a-Te-Hf-O-N (cation ratio Te:Hf = 82:18, N/(N+O) = 0.22) was studied in ML-r2SCAN+rVV10 (remark: a learned potential made the glass), where its energy of formation from the elements equals -1.38 eV/atom.

Within ML-r2SCAN, amorphous Zr60Co37Si3 (remark: a learned potential made the glass) is found to have an energy of formation from the elements of -0.12 eV/atom.

Within ML-r2SCAN+rVV10, a-Al-Si-B-O-N (cation ratio Al:Si:B = 45:35:20, N/(N+O) = 0.5) (remark: a learned potential made the glass) is found to have an energy of formation from the elements of -2.00 eV/atom.

a-AlNaNbOx (Al:Na:Nb = 48:39:13) was studied in ML-r2SCAN+rVV10 (remark: a learned potential made the glass), where its energy of formation from the elements equals -2.85 eV/atom.